Approximate values from a learned model (not simulated directly).

When the Si1−xGex (x = 0.78125)/Si0.46875Ge0.40625Sn0.125 interface, (001) orientation, at the in-plane lattice constant of Si0.5Ge0.5 is calculated with ML-HSE06+SOC (remark: this method failed a lab check), the VBO (Si0.21875Ge0.78125 − Si0.46875Ge0.40625Sn0.125) is -0.03 eV.
When the InxGa1−xSb (x = 0.25)/InxGa1−xSb (x = 0.625) interface, (001) orientation, at the in-plane lattice constant of GaSb is calculated with ML-HSE06+SOC (remark: this method failed a lab check), the VBO (In0.25Ga0.75Sb − In0.625Ga0.375Sb) is -0.11 eV.